# Learned estimates of DFT results for possibly hypothetical materials (not simulated directly)

With ML-r2SCAN+rVV10 with HSE06 band edges, we obtain for an Au(100)/Si₂CN₄(100) stack (remark: this method failed a lab check) a Schottky barrier Φ_p of 2.05 eV.
With ML-DFT-r2SCAN, we obtain for Mg₃Ta₂Al₂O₁₀ [P1] a Debye temperature θ_D from the average phonon frequency of 782 K.
With ML-DFT-r2SCAN, we obtain for Mg6Sc10In15GaRh12 [Immm] a lowest bare plasma energy over all polarisations of 2.48 eV.
Calculations on NaAuAs₄ [P2₁/c] with ML-DFT-HSE06 yield an estimated smallest direct band-gap energy E_g,dir of 0.92 eV.
With ML-DFT-r2SCAN, we obtain for Ba6Ca11Zn8Ga [C2/m] an elastic constant C44 of 12.5 GPa.
With ML-DFT-r2SCAN, we obtain for Mg₃₂Si₁₅B [Im3̄m] a negative ratio of transverse to axial strain of 0.212.
With ML-r2SCAN+rVV10, we obtain for Cs₂LiScCl₆ [R3̄m] an estimated band gap volume deformation potential of 0.02 eV.
With ML-DFT-r2SCAN, we obtain for CuSeF [P2/m] a molecular-field ordering temperature of 110 K.
Calculations on the Se_{P} defect in CuP₁₀ [P1̄] with ML-DFT-HSE06 (remark: further charges may be stable) yield a (0/-) acceptor level below the conduction band of 0.25 eV.
Calculations on Sr₂Zn₃AuGe₄ [C2/m] with ML-DFT-r2SCAN yield a reflectivity at 650 nm of 48.1 %.
With ML-DFT-r2SCAN, we obtain for GaMnS₂ [P6̄m2] a bulk resistivity × electron mean free path of 30.6 ×10⁻¹⁶ Ω m².
Calculations on Hf2ZrSc3In6Cu36 [C2] with ML-DFT-r2SCAN yield a bandwidth of hyperbolic dispersion of 0.000 eV.